ScSb$_{3}$O$_{6}$ (space group P2$_{1}$) by ML-r²SCAN+rVV10 -> net magnetization 0.000 μB per atom